YTiAs [P4/nmm]
functional: ML-DFT (r2SCAN)
Poisson ratio: 0.236

Cu3GeS4 [#121]
functional: ML-r²SCAN+rVV10
Poisson ratio: 0.328